Mg2Rh6C in Fm-3m; ML-r²SCAN; mean linear thermal expansion at 300 K 9.5 ppm/K
Al2HgSiSb4 in No. 82; ML-r2SCAN, quasi-harmonic to first order; mean linear thermal expansion at 300 K by r2SCAN 6.3 10⁻⁶/K
CrMnIrSi in F-43m; ML-r²SCAN; mean linear thermal expansion at 300 K 9.6 ppm/K
ZrSr6O8 in No. 225; ML-r²SCAN; mean linear thermal expansion at 300 K 10.9 ppm/K
Ag3In3Zn4 in No. 56; ML-r2SCAN, quasi-harmonic to first order; mean linear thermal expansion at 300 K by r2SCAN 22.9 10⁻⁶/K
In3Cu2SeS4 in I4/mmm; ML-r2SCAN, quasi-harmonic to first order; mean linear thermal expansion at 300 K by r2SCAN 16.5 10⁻⁶/K
YAuAl in P63/mmc; ML-r2SCAN+rVV10; mean linear thermal expansion at 300 K 11.6 ppm/K
copper(I) gallium oxide in No. 166; ML-r2SCAN, quasi-harmonic to first order; mean linear thermal expansion at 300 K by r2SCAN 6.8 10⁻⁶/K
CdAl3CaAs3Se11 in No. 6; ML-r2SCAN+rVV10; mean linear thermal expansion at 300 K 11.0 ppm/K
stannous selenide in No. 5; ML-r2SCAN+rVV10; mean linear thermal expansion at 300 K 14.0 ppm/K
GeYGa10 in No. 47; ML-r2SCAN, quasi-harmonic to first order; mean linear thermal expansion at 300 K by r2SCAN 21.6 10⁻⁶/K
Zr2Sr3N4O in No. 161; ML-r2SCAN, quasi-harmonic to first order; mean linear thermal expansion at 300 K by r2SCAN 10.0 10⁻⁶/K
lutetium disilicate in No. 14; ML-r2SCAN, quasi-harmonic to first order; mean linear thermal expansion at 300 K by r2SCAN 2.0 10⁻⁶/K
ordered AlSb0.125P0.875 in No. 216; ML-r²SCAN; mean linear thermal expansion at 300 K 4.0 ppm/K
trititanium tetranitride in No. 63; ML-r2SCAN, quasi-harmonic to first order; mean linear thermal expansion at 300 K by r2SCAN 9.6 10⁻⁶/K
AuP2 in No. 205; ML-r2SCAN, quasi-harmonic to first order; mean linear thermal expansion at 300 K by r2SCAN 9.8 10⁻⁶/K
HfCuNaSe3 in No. 62; ML-r2SCAN, quasi-harmonic to first order; mean linear thermal expansion at 300 K by r2SCAN 20.6 10⁻⁶/K
Nb8AlC4 in C2/m; ML-r²SCAN; mean linear thermal expansion at 300 K 5.1 ppm/K
Hf4Mg3SrO12 in No. 6; ML-r2SCAN, quasi-harmonic to first order; mean linear thermal expansion at 300 K by r2SCAN 8.0 10⁻⁶/K
Cr6Ta2As3P4 in No. 62; ML-r²SCAN; mean linear thermal expansion at 300 K 10.1 ppm/K
fluorite calcium difluoride; ML-r²SCAN; mean linear thermal expansion at 300 K 18.4 ppm/K
Sc2S3N6 in No. 12; ML-r²SCAN; mean linear thermal expansion at 300 K 10.5 ppm/K
Y5Gd3O12 in No. 147; ML-r²SCAN; mean linear thermal expansion at 300 K 6.8 ppm/K
Zn2SO in No. 115; ML-r2SCAN+rVV10; mean linear thermal expansion at 300 K 5.5 ppm/K
magnesium cobaltite in No. 62; ML-r2SCAN, quasi-harmonic to first order; mean linear thermal expansion at 300 K by r2SCAN 7.6 10⁻⁶/K
ordered Zr0.5Ti0.5Sn0.125Ge0.875 in No. 2; ML-r2SCAN, quasi-harmonic to first order; mean linear thermal expansion at 300 K by r2SCAN 9.8 10⁻⁶/K
BiSn6In12 in No. 166; ML-r²SCAN; mean linear thermal expansion at 300 K 18.4 ppm/K
W2GaMn2Ti in No. 107; ML-r2SCAN, quasi-harmonic to first order; mean linear thermal expansion at 300 K by r2SCAN 7.6 10⁻⁶/K
InAu5Sb in No. 123; ML-r2SCAN, quasi-harmonic to first order; mean linear thermal expansion at 300 K by r2SCAN 20.0 10⁻⁶/K
MgB2C2 in Pbcn; ML-r²SCAN; mean linear thermal expansion at 300 K 4.9 ppm/K
Sn7Ni4Mg6La8 in No. 139; ML-r2SCAN, quasi-harmonic to first order; mean linear thermal expansion at 300 K by r2SCAN 13.0 10⁻⁶/K
chalcopyrite SnMgP2; ML-r2SCAN, quasi-harmonic to first order; mean linear thermal expansion at 300 K by r2SCAN 4.5 10⁻⁶/K